{"compound": "amorphous Si49Nb41Sr10 oxide", "method": "ML-r2SCAN+rVV10", "remark": "a learned potential made the glass", "energy of formation from the elements [eV/atom]": -2.95}